formula  space group  case  method  result
orthorhombic BaLuAuSe3  Cmcm, no. 63  temperature: 300  ML-r²SCAN  isotopically pure average lattice thermal conductivity at 300 K (r2SCAN, BTE) 1.12 W/mK
monoclinic Ba2TaN3  C2/c, no. 15  at 300 K  ML-r²SCAN  κL (isotopically pure) 1.80 W/mK
monoclinic Ag2Co2GeO6  C2/m, no. 12  at 300 K  ML-r²SCAN  κL (isotopically pure) 28.1 W/mK
rhombohedral MgTe6O13  R-3, no. 148  at 300 K  ML-r²SCAN  κL (isotopically pure) 1.74 W/mK
Li3GaP2  Ibam  at 300 K  ML-r²SCAN  κL (isotopically pure) 2.60 W/mK
CdAl2O4  Fd-3m  -  ML-r²SCAN  isotopically pure average lattice thermal conductivity at 300 K (r2SCAN, BTE) 13.1 W/mK
cubic Li3TaTe4  P-43m, no. 215  temperature: 300  ML-r2SCAN+rVV10  isotopically pure average lattice thermal conductivity at 300 K (r2SCAN, BTE) 1.10 W/mK
trigonal RbKZn2As2  P-3m1, no. 164  -  ML-r²SCAN  isotopically pure average lattice thermal conductivity at 300 K (r2SCAN, BTE) 3.08 W/mK
trigonal Ba14Ca7EuCd2Sb16  P-3m1, no. 164  -  ML-r2SCAN+rVV10  isotopically pure average lattice thermal conductivity at 300 K (r2SCAN, BTE) 1.19 W/mK
MgPtBe4  F-43m  at 300 K  ML-r²SCAN  κL (isotopically pure) 11.4 W/mK
monoclinic Hg2In2TeS3  C2, no. 5  -  ML-r²SCAN  isotopically pure average lattice thermal conductivity at 300 K (r2SCAN, BTE) 0.55 W/mK
rhombohedral InRhF6  R-3, no. 148  at 300 K  ML-r²SCAN  κL (isotopically pure) 9.5 W/mK